Surrogate-model predictions

monoclinic HfO2 [P21/c], complex of As substituting for O and a K interstitial
functional: ML-predicted HSE06
remark: shallow levels aren't counted
thermodynamic +4/+2 level above the valence band: 1.91 eV

3C-SiC, Cl occupying one C site paired with Ga substituting for C at nearest-neighbour distance
functional: estimated HSE06
remark: shallow levels aren't counted
+2/+1 level relative to the VBM: 1.79 eV

θ-Al2O3, complex of Zr substituting for Al and substitutional B on the Al site at nearest-neighbour separation
functional: estimated HSE06
remark: shallow levels aren't counted
transition level above valence band (+2/+1): 0.16 eV

HfZrO4 [Pc], Ta-on-Hf substitution as a nearest neighbour of the Mn-on-Hf substitution, an ordered alloy
functional: ML-predicted HSE06
remark: shallow levels aren't counted
-3/-4 level, VBM-referenced: 5.45 eV

monoclinic ZrO2, Li on Zr's site next to interstitial F
functional: ML-estimated HSE06
remark: shallow levels aren't counted
thermodynamic -2/-4 level above the valence band: 2.44 eV

diamond, nearest-neighbor pair of a Ni_C substitution and a B atom occupying a C site
functional: ML-HSE06
remark: shallow levels aren't counted
-2/-3 thermodynamic level (from VBM): 5.05 eV

wurtzite GaN [P63mc], Mn on Ga's site next to Y on Ga's site
functional: ML-HSE06
remark: shallow levels aren't counted
thermodynamic charge transition level (+2/+1) from the valence band: 0.39 eV

wurtzite AlN [P63mc], Mg substituting for Al and Fe substituting for Al on neighbouring sites
functional: ML-predicted HSE06
remark: shallow levels aren't counted
+1/0 thermodynamic level (from VBM): 0.17 eV